ML estimates

[ML-RPBE] InSrTlO4 [P21/m, No. 11], (10-1) surface: adsorption energy of OH calculated with the RPBE functional = 1.33 eV
[ML-HSE] CsAl3CuSiTe3Se3 [Cc]: high-frequency dielectric constant = 5.64